yttrium carbodiimide (C2/m), manganese-on-yttrium substitution by ML-r2SCAN with HSE06 band edges (remark: further charges may be stable) → (0/-1) acceptor level above the valence band 1.52 eV
I41/amd TiO2(101) on I-42d AgAlTe2(101) by ML-r2SCAN+rVV10 with HSE06 band edges → Ev(TiO₂) - Ev(AgAlTe₂) -3.09 eV
K0.5Ag0.5NbO3/KTa0.5Nb0.5O3 on KTa0.75Nb0.25O3(001) by an ML model of a dielectric-dependent hybrid + spin-orbit coupling (remark: this method failed a lab check) → Ec(KTa₀.₅Nb₀.₅O₃) - Ec(K₀.₅Ag₀.₅NbO₃) 0.22 eV
amorphous Sb₅₆Si₁₁Ga₃₃ by ML-r2SCAN+D3 (remark: a learned potential made the glass) → estimated bandgap without tail states 1.23 eV